Within ML-HSE06, NiZrO3 (#161) is found to have an estimated E_gap of 5.03 eV.
Within ML-HSE06, K6BaAlF11 (#225) is found to have an estimated E_gap of 7.96 eV.
Within ML-HSE06, Cs2BaW2O8 (#166) is found to have an estimated E_gap of 6.53 eV.
Within ML-HSE06, Li2US2O10 (P-1) is found to have an estimated E_gap of 4.37 eV.
C13H11ClO3 (P21) was studied in ML-HSE06, where its estimated E_gap equals 3.91 eV.
Within ML-HSE06, Ba3CaHfO6 (#167) is found to have an estimated E_gap of 5.10 eV.
Within ML-HSE06, Pd8Bi2Se (#12) is found to have an estimated E_gap of 0.00 eV.
GdFI2 (#194) was studied in ML-HSE06, where its estimated E_gap equals 3.49 eV.
La16Ga8AsN23 (#3) was studied in ML-HSE06, where its estimated E_gap equals 2.07 eV.
Rb2Li2La3GeMoO10 (#143) was studied in ML-HSE06, where its estimated E_gap equals 2.62 eV.
La8TaV7O32 (#1) was studied in ML-HSE06, where its estimated E_gap equals 4.84 eV.
Within ML-HSE06, Na2Yb2Cu3Ag9S13 (#38) is found to have an estimated E_gap of 0.00 eV.
Within ML-HSE06, Rb3Tl3SrBr8 (R-3m) is found to have an estimated E_gap of 4.48 eV.
MgMn4S8 (#166) was studied in ML-HSE06, where its estimated E_gap equals 0.00 eV.
Within ML-HSE06, PbGa2SeO6 (#15) is found to have an estimated E_gap of 4.37 eV.
Zr7Nb16SO64 (#12) was studied in ML-HSE06, where its estimated E_gap equals 3.52 eV.
C8H20Na3N2O14P4 (#2) was studied in ML-HSE06, where its estimated E_gap equals 5.60 eV.
NiPdSb (#113) was studied in ML-HSE06, where its estimated E_gap equals 0.00 eV.
Within ML-HSE06, CTaO4 (#15) is found to have an estimated E_gap of 4.15 eV.
Within ML-HSE06, Ca3CoSb2O9 (#12) is found to have an estimated E_gap of 2.63 eV.
Within ML-GW (G₀W₀@r²SCAN), PbSe3 (#113) is found to have an estimated E_gap of 0.95 eV.
Within ML-HSE06, YHCl2 (#194) is found to have an estimated E_gap of 5.36 eV.
Within ML-HSE06, Te7W6O33 (#8) is found to have an estimated E_gap of 3.66 eV.
ZrTaSi2PS (#11) was studied in ML-HSE06, where its estimated E_gap equals 0.00 eV.